Estimates, from a fitted model

For each compound: ML-estimated Debye temperature [K]; ML-estimated bulk modulus K [GPa]; ML-estimated thermal conductivity [W/(m K)]; ML-estimated formation enthalpy [eV per atom]; ML-estimated atomic volume Ω [Å³]
HoVB₄ | 806, 214, 13.1, -0.76, 9.92
Fe₁.₅Rh₀.₅ | 373, 160, 42.4, -0.08, 12.90
SrFe₄P₁₂ | 654, 146, 9.0, -0.53, 14.18
FePb₂O₅ | 292, 132, 2.35, -1.23, 13.22
RbNd₂AlCdGe₃ | 236, 50, 4.39, -0.59, 25.8
Pr₀.₉₁Lu₀.₀₉ | 151, 30.8, 8.2, -0.08, 34.1
LuHg₂Pd₄ | 221, 132, 40.0, -0.58, 17.41
Fe₀.₉₅Co₀.₀₅Sb₂S₄ | 240, 36.1, 1.41, -0.37, 21.7